AgCdAlTe₃ (space group P-4, tetragonal); ML-r²SCAN and r²SCAN+rVV10; static dielectric constant ε0 10.0
MgBaO₂ (space group R-3m, rhombohedral); ML-DFT-r2SCAN; static dielectric constant ε0 26.7
Sr2CaSe6 (space group I4/mcm); ML-DFT-r2SCAN; static dielectric constant ε0 13.8
Li₃MnO₂F₂ (space group Cmmm, orthorhombic); ML-r²SCAN+U and HSE06; static dielectric constant ε0 11.7
YSbSe₃ (space group P2₁/c, monoclinic); ML-r²SCANh; static dielectric constant ε0 19.3
Sr₃PuO₆ (space group R-3, rhombohedral); ML-r²SCAN and PBEsol; static dielectric constant ε0 12.1
Ba2SeO4 (space group P-43m); ML-DFT-r2SCAN; static dielectric constant ε0 12.9
Ti₂ZnCu₂TeO₁₁ (space group P-1, triclinic); ML-DFT-r2SCAN; static dielectric constant ε0 23.4
Ca3PN (space group I222); ML-DFT-r2SCAN; static dielectric constant ε0 21.7
Li2W2O7 (space group P-1); ML-DFT-r2SCAN; static dielectric constant ε0 9.2
YBiO₄ (space group P2₁/c, monoclinic); ML-r²SCAN and HSE06; static dielectric constant ε0 18.9
SrCuYTe₂Se (space group Cmcm, orthorhombic); ML-r²SCAN and r²SCAN+rVV10; static dielectric constant ε0 15.4
LaNa2BiO2S2 (space group P4mm); ML-DFT-r2SCAN; static dielectric constant ε0 45.3
Sr₃Sc₂AlGa₃O₁₂ (space group Imma, orthorhombic); ML-DFT-r2SCAN; static dielectric constant ε0 15.3
SrICl (space group Pnma); ML-r²SCAN and r²SCAN+rVV10; static dielectric constant ε0 8.2
sodium metaniobate (space group I4/m, tetragonal); ML-DFT-r2SCAN; static dielectric constant ε0 9.2
Sr2La2O5 (space group P21/c); ML-DFT-r2SCAN; static dielectric constant ε0 25.0
Y2HS2Cl (space group Pm); ML-r²SCAN and r²SCAN+rVV10; static dielectric constant ε0 12.5
CsScZnTe₃ (space group Cmcm, orthorhombic); ML-r²SCAN and r²SCAN+rVV10; static dielectric constant ε0 14.0
FrK₃S₂ (space group Pmc2₁, orthorhombic); ML-r²SCAN and r²SCAN+rVV10; static dielectric constant ε0 8.2
Zn₂F₃Br₃ (space group C2, monoclinic); ML-r²SCANh; static dielectric constant ε0 6.32
Mg6MnS8 (space group Fm-3m); ML-PBEsol+U; static dielectric constant ε0 14.3
Ca₂AuScO₆ (space group Fm-3m, cubic); ML-DFT-r2SCAN; static dielectric constant ε0 30.2
SrHg₂O₂Cl₂ (space group P2₁/c, monoclinic); ML-DFT-r2SCAN; static dielectric constant ε0 12.1